Output of a DFT surrogate for known or invented materials (not simulated directly):

ML-HSE06+SOC run on InP/Al0.375Ga0.625As0.75Sb0.25 on InP(001) finished: estimated second layer's gap = 1.1 eV
ML-HSE06+SOC run on Ga₀.₅In₀.₅As/AlSb₀.₁₂₅P₀.₈₇₅ heterojunction, (110) orientation, at the in-plane lattice constant of GaAs finished: estimated second layer's gap = 1.7 eV
ML-HSE06+SOC run on Mg₀.₄₃₇₅Zn₀.₅₆₂₅S/Zn₀.₃₁₂₅Mg₀.₆₈₇₅S₀.₈₇₅Se₀.₁₂₅ heterojunction, (110) orientation, at the in-plane lattice constant of Ge finished: estimated second layer's gap = 3.7 eV
ML-HSE06+SOC run on In₀.₉₃₇₅Ga₀.₀₆₂₅As₀.₉₃₇₅Sb₀.₀₆₂₅/Ga₀.₅₆₂₅Al₀.₄₃₇₅Sb heterojunction, (001) orientation, at the in-plane lattice constant of InAs finished: estimated second layer's gap = 1.1 eV
ML-HSE06+SOC run on In₀.₁₈₇₅Al₀.₁₈₇₅Ga₀.₆₂₅As/Zn₀.₂₅Mg₀.₇₅S₀.₆₈₇₅Se₀.₃₁₂₅ heterojunction, (001) orientation, at the in-plane lattice constant of Al₀.₈₁₂₅Ga₀.₁₈₇₅P finished: estimated second layer's gap = 3.4 eV
ML-HSE06+SOC run on In0.625Ga0.375As0.8125P0.1875/CdS0.9375Se0.0625 on AlAs0.75Sb0.25(001) finished: estimated second layer's gap = 2.0 eV
ML-HSE06+SOC run on Ga₀.₁₈₇₅Al₀.₈₁₂₅P/Ga₀.₉₃₇₅Al₀.₀₆₂₅P heterojunction, (110) orientation, at the in-plane lattice constant of In₀.₂₅Ga₀.₇₅As finished: estimated second layer's gap = 1.3 eV
ML-HSE06+SOC run on Ga₀.₁₂₅Al₀.₈₇₅N/Ga₀.₈₇₅In₀.₁₂₅N heterojunction, (10−10) orientation, at the in-plane lattice constant of Al₀.₁₈₇₅Ga₀.₈₁₂₅N finished: estimated second layer's gap = 2.8 eV